ML estimates.

With ML-r2SCAN+rVV10, we obtain for amorphous Si64Ba28Hf8 oxynitride with 65% N (remark: a learned potential made the glass) a Young's modulus of 101 GPa.
With ML-r2SCAN+rVV10, we obtain for melt-quenched amorphous Y0.97Al0.02La0.01O0.6N0.6 (remark: a learned potential made the glass) a Young's modulus of 102 GPa.
With ML-r2SCAN+rVV10, we obtain for amorphous Zn52Ti32Ni16 oxide (remark: a learned potential made the glass) a Young's modulus of 101 GPa.
With ML-r²SCAN, we obtain for a-W77Si23 (remark: a learned potential made the glass; the modulus is about 15% above a fully relaxed glass's) a Young's modulus of 234 GPa.
With ML-r2SCAN+rVV10, we obtain for amorphous Si53Al15H21O11 at 2.493 g/cm³ (remark: a learned potential made the glass) a Young's modulus of 122 GPa.
With ML-r2SCAN+rVV10, we obtain for amorphous Si95Ni5 oxynitride with 77% N (remark: a learned potential made the glass) a Young's modulus of 218 GPa.
With ML-r²SCAN, we obtain for a-Fe73B19Zr8 (remark: a learned potential made the glass; the modulus is about 15% above a fully relaxed glass's) a Young's modulus of 158 GPa.
Calculations on melt-quenched amorphous 85.1TeO2-14.9Al2O3 (mol%) with ML-r2SCAN+rVV10 (remark: a learned potential made the glass) yield a Young's modulus of 51 GPa.